These calculated values have been blurred a little, so none is exact.

Note that the approximate HSE06 association energy ($\mathrm{As_{Si}}^{•}$ + $\mathrm{F_{i}}$′ → ($\mathrm{As_{Si}}$-$\mathrm{F_{i}}$)$^{×}$, energy released on pairing) for As on Si's site next to interstitial F in diamond cubic Si (Fd-3m) is 0.8 eV.
The short answer is that the approximate HSE06 association energy (neutral pair from neutral constituents, energy released on pairing) for Mg on Ga's site next to Mn on Ga's site in wurtzite GaN (P63mc) is 1.2 eV.
For the energy of the interstitial configuration in the interior of the GaAs layer, measured from the primary interface site of interstitial H at the GaAs/Ge(001) interface (1.55×10¹⁴ cm⁻²) (remark: another sort of site lies lower), approximate r2SCAN yields about 0.41 eV.
Within approximate HSE06, the association energy (neutral pair from neutral constituents, energy released on pairing) for the complex formed by a Nb-for-Mo substitution and a N-for-S substitution in 2H-MoS$_{2}$ comes to 0.05 eV.
For the association energy (neutral pair from neutral constituents, energy released on pairing) for the complex formed by a Nb-for-Zr substitution and a C-for-O substitution in m-ZrO$_{2}$, the approximate HSE06 value is about 2.01 eV.
According to approximate r2SCAN+rVV10 with HSE06 band edges, the conduction band offset E$_{c}$(Bi$_{2}$Te$_{2}$Se) − E$_{c}$(HfNBr) for Bi2Te2Se on HfNBr equals -0.9 eV.
The solute-vacancy binding energy (positive when binding is favorable) that approximate r2SCAN assigns to migration of the $\mathrm{Nb_{Ta}}$–$\mathrm{V_{Ta}}$ pair in Ta (Im$\bar{3}$m, bcc) is 0.08 eV.
Estimated migration energy along [0 0 1] for migration of the $\mathrm{Ti_{Hf}}$–$\mathrm{V_{Hf}}$ pair in HfO$_{2}$ (P2$_{1}$/c, monoclinic, q = -4) (approximate HSE06): about 2.95 eV.
